Task: estimate the ML-r2SCAN meta-GGA result for BaTa2F12 (R-3m).
Answer: ε(0) 7

Q: What does ML-r2SCAN meta-GGA give for Y₃Re/amorphous ZrO₂ (remark: a learned potential made the glass; this method failed a lab check)?
A: The EWF is 3.5 eV.

Task: estimate the ML-r2SCAN meta-GGA result for Ni₃Rh/amorphous ZrO₂ (remark: a learned potential made the glass).
Answer: unrelaxed work of separation 1.9 J/m²

Q: What does ML-HSE06 on a learned potential's paths give for zinc diffusing interstitially in Zn₄TeS₃ (#215) (ion charge: 2, path: the easiest)?
A: The migration energy is 0.5 eV.

Task: estimate the ML-HSE06 hybrid DFT result for SnCN₂(010) (#8) (from the bulk band edges).
Answer: ionisation energy 5.1 eV

Task: estimate the ML-r2SCAN meta-GGA result for HAs3O8 (P1).
Answer: estimated energy gap 3.1 eV

Task: estimate the ML-r2SCAN meta-GGA result for YNi₃CuAl(001) (#10).
Answer: O adsorption energy (r2SCAN) -1.9 eV

Q: What does ML-r2SCAN+rVV10 with HSE06 band edges give for cubic LaB₆(111) on a rhombohedral Ba₃Nb₂O₈(0001) substrate (remark: this method failed a lab check)?
A: The n-SBH is 2.0 eV.

Q: What does ML-r2SCAN+rVV10 give for monolayer SnS2 on Ru(10-10)?
A: The unrelaxed work of separation W_sep is 7.2 J/m².

Q: What does ML-r2SCAN meta-GGA give for KTlSc₂S₄ (#187)?
A: The hole effective mass is 0.7 m_0.

Q: What does ML-r2SCAN+rVV10 give for Ba2SrBeO4 (P21/c)?
A: The conduction-band effective mass is 0.9 m_0.

Q: What does ML-r2SCAN meta-GGA give for the neutral Va_Rh defect in La₄Rh₇Ge₆ (#229) (Rh-rich regime)?
A: The formation energy E_f is 1.5 eV.

Q: What does ML-r2SCAN meta-GGA give for Ta₄Co (#166)?
A: The compression modulus is 205 GPa.

Task: estimate the ML-r2SCAN+rVV10 with HSE06 band edges result for monolayer Bi2Te3 on TaS2 (remark: this method failed a lab check).
Answer: n-SBH 0.5 eV

Task: estimate the ML-HSE06 hybrid DFT result for Cs₆Au₂I₃Cl (#12).
Answer: estimated energy gap 4.0 eV

Task: estimate the ML-r2SCAN+rVV10 with HSE06 band edges result for the antimonene monolayer/CoSi₂(110) interface (remark: this method failed a lab check).
Answer: n-SBH 0.8 eV

Task: estimate the ML-r2SCAN with HSE06 band edges result for Cr on Al's site in In3AlO6 (R-3) (remark: further charges may be stable).
Answer: E(-/0) - E_VBM 4.2 eV

Q: What does ML-r2SCAN meta-GGA give for the (Sc_Sr + Sr_Sc) defect complex in Sr₃Sc(BO₃)₃ (#148) (charge: 0)?
A: The close anti-site pair energy is 1.8 eV.

Q: What does ML-r2SCAN meta-GGA give for BaTeS₃ (#62)?
A: The conduction-band effective mass is 1.0 m_0.

Task: estimate the ML-r2SCAN+rVV10 result for KPa₃O₈(101̄4) (#166).
Answer: ionisation energy 6.0 eV

Task: estimate the ML-r2SCAN+rVV10 result for CdInBr₃ (#62) (remark: without LO-TO splitting).
Answer: maximum zone-center phonon frequency (no LO-TO splitting) 178 cm⁻¹

Q: What does ML-r2SCAN+rVV10 with HSE06 band edges give for a tetragonal ZnGeP₂(100)/rhombohedral MoS₂(0001) stack?
A: The valence band lineup (film measured from the substrate) is 0.1 eV.

Task: estimate the ML-r2SCAN meta-GGA result for crystalline SrZr on amorphous ZrO2 (remark: a learned potential made the glass).
Answer: unrelaxed work of separation 3.6 J/m²

Q: What does ML-HSE06 hybrid DFT give for Zn₂₇PoS₂₆ (#216)?
A: The estimated energy gap is 2.6 eV.